ML estimates for materials that may not exist (not simulated directly):

When BrNdO4W (No. 15) is calculated with ML-DFT-r2SCAN, the mean lattice thermal conductivity with one isotope of each element at 300 K by the Boltzmann equation in r2SCAN is 1.30 W/(m K). When the (20-21) surface of Ca2IrO4 (P-62m) is calculated with ML-RPBE, the adsorption energy of OH by RPBE is -0.19 eV. When C5H6LiTa3O3 (No. 43) is calculated with ML-r2SCAN+rVV10, the bulk modulus is 59 GPa. We ran ML-HSE06 + SOC on the SiGe (Ge fraction 0.8125)–InAlP (In fraction 0.1875) heterointerface (substrate: Si(001)) (remark: this method failed a lab check) and found that its hole barrier from the first layer into the second is 1.42 eV. When SiZn2Zr5 (No. 140) is calculated with ML-DFT-r2SCAN, the estimated band gap is 0.00 eV. We ran ML-DFT-r2SCAN on AlHf4Sr (No. 123) and found that its estimated band gap is 0.00 eV. When As3Br5Cl2In2Zn5 (No. 38) is calculated with ML-DD-r2SCANH with spin-orbit coupling, the estimated band gap is 2.47 eV. We ran ML-r2SCAN+rVV10 on the interface between Ti (0001) and TaN-terminated Ta2N (−12−11) (ε-Fe2N type) (remark: this method failed a lab check) and found that its work of separation is 4.68 J/m². We ran ML-r2SCAN+rVV10 on GeRu2Te (No. 26) and found that its estimated band gap is 0.00 eV. We ran ML-RPBE on CdLa2Zn2(010) surface (No. 65) and found that its adsorption energy of N by RPBE is -1.32 eV. We ran ML-r2SCAN+rVV10 on the FeCo (110)/CaH2 (100) interface (remark: this method failed a lab check) and found that its work of separation is 1.89 J/m². When Sc2MgIn5 (I4/mmm) is calculated with ML-DFT-r2SCAN, the estimated band gap is 0.00 eV. When ScP on a SiGe (001) substrate is calculated with ML-DFT-r2SCAN, the interface energy is 1.14 J/m². When Fe2MgNa3O12P3 (No. 15) is calculated with ML-r2SCAN+U, the hole mass is 25.0 m_e. We ran ML-r2SCANh on AlGa12In8O48Y11 (No. 5) and found that its electronic permittivity is 3.82. When an iron-on-scandium substitution (Fe_Sc) in S4Sc2Sr (No. 62) is calculated with ML-r2SCAN with HSE06 band edges (remark: further charges may be stable), the transition level above valence band (0/-1) is 1.33 eV. When amorphous Zn62Zr38 oxide is calculated with ML-r2SCAN with HSE06's shift (remark: a learned potential made the glass; this method failed a lab check), the estimated Tauc gap is 4.05 eV. When the Ni (111)/ZrSe2 monolayer contact is calculated with ML-r2SCAN+rVV10, the unrelaxed work of separation is 1.33 J/m². When Ge2Mn5N7P2Ti2 (No. 123) is calculated with ML-DFT-r2SCAN, the shear modulus is 81 GPa. We ran ML-DFT-r2SCAN on La3Mg2O12RuSr3 (No. 2) and found that its hole mass is 7.0 m_e. We ran ML-r2SCAN on a learned potential's paths on interstitial sulfur (S_i) diffusion in AcMo6S8 (No. 148) (path: the easiest) and found that its migration barrier is 0.62 eV. When Fe4Mo(102) surface (No. 139) is calculated with ML-RPBE, the adsorption energy of H by RPBE is -0.62 eV. We ran ML-DFT-r2SCAN on CMo2Ti(01-15) surface (No. 166) and found that its work function is 4.23 eV. We ran ML-r2SCAN, from the Fermi surface on Cu4Fe2K2S5 (No. 139) and found that its mean plasma frequency is 1.05 eV. We ran ML-r2SCAN with HSE06's shift on a-Se92La8 (remark: a learned potential made the glass; this method failed a lab check) and found that its estimated Tauc gap is 1.44 eV. When a neutral vacancy on the aluminum sublattice (V_Al) in AlGaS3 (No. 150) (Al-rich regime) is calculated with ML-r2SCAN+rVV10, the formation energy is 5.52 eV. We ran ML-DFT-HSE06 on C7H8BrNO2S(100) surface (No. 14) (from the bulk band edges) and found that its ionization energy is 6.19 eV. We ran ML-DFT-r2SCAN on NiSc8Sn2 (No. 12) and found that its formation energy is -0.39 eV per atom. When a-SiO2-La2O3-TiO2-Al2O3 (molar ratio 55.7:22.8:17.7:3.8) is calculated with ML-DFT-r2SCAN (remark: a learned potential made the glass), the formation energy is -3.29 eV/atom. We ran ML-DFT-r2SCAN on Gd3PrS6(001) surface (No. 11) (from the bulk band edges) (remark: 4f levels left out) and found that its ionization energy is 5.29 eV. We ran ML-r2SCAN+rVV10 with HSE06 band edges on a Ni3Se2 (10-11)/GaSb (100) Schottky contact, lattice match 2 (remark: this method failed a lab check) and found that its electron barrier is 0.67 eV. We ran ML-DFT-r2SCAN on GaHf3IrRh (No. 217) (remark: without LO-TO splitting) and found that its highest zone-center phonon is 208 cm⁻¹.